{"formula": "orthorhombic Ti2NiLa6", "sg": "Fmmm, orthorhombic", "xc": "ML-r²SCAN", "minimum plasma frequency [eV]": 2.2}
{"formula": "Bi4Se3 (0001)/silicon (111) contact", "xc": "ML-r2SCAN+rVV10 with HSE06 band edges", "remark": "this method failed a lab check", "p-SBH [eV]": 0.6}
{"formula": "triclinic Be10Si3Sn2Ge5As20 (110) surface", "sg": "P-1, triclinic", "case": "from the bulk band edges", "xc": "ML-r2SCAN+rVV10", "EA [eV]": 4.2}
{"formula": "rhombohedral V2SnK2O8", "sg": "R-3m, rhombohedral", "xc": "ML-r2SCAN + spin-orbit coupling", "valence-band linear Rashba/Dresselhaus spin-splitting coefficient [eV Å]": 0.000}
{"formula": "monoclinic SnSc2Li2O6", "sg": "C2/m, monoclinic", "xc": "ML-r2SCAN shifted to the HSE06 gap", "predicted optical absorption onset relative to E_g [eV]": 0.40}
{"formula": "orthorhombic MoCa3N4", "sg": "Pnma, orthorhombic", "xc": "ML-r2SCAN shifted to the HSE06 gap", "absorption threshold for vertical transitions at α = 1 μm⁻¹ [eV]": 3.5}
{"formula": "hexagonal SnCu2Zr", "sg": "P6_3/mmc, hexagonal", "xc": "ML-r²SCAN", "abs. cross section per particle volume (small sphere in water, 400–700 nm) [μm²/μm³]": 11}
{"formula": "rhombohedral V8Si3AsRh20", "sg": "R3, rhombohedral", "xc": "ML-r²SCAN", "mean sound velocity v_m [km/s]": 3.5}
{"formula": "trigonal Sc2YAs2", "sg": "P-3m1, trigonal", "xc": "ML-r²SCAN", "total solar absorptance of an opaque surface [%]": 60}
{"formula": "tetragonal CoNiO2", "sg": "P4/mmm, tetragonal", "case": "at a temperature of 300 K", "xc": "ML-r2SCAN+U", "lattice thermal diffusivity α_L [mm²/s]": 9}
{"formula": "cubic Sn2Cs2Se3", "sg": "P2_13, cubic", "xc": "ML-r²SCAN", "B/G": 2.4}
{"formula": "monoclinic RbLiSiO2S", "sg": "C2/m, monoclinic", "xc": "ML-r2SCAN+rVV10 shifted to the HSE06 gap", "absorption threshold for vertical transitions at α = 1 μm⁻¹ [eV]": 5.6}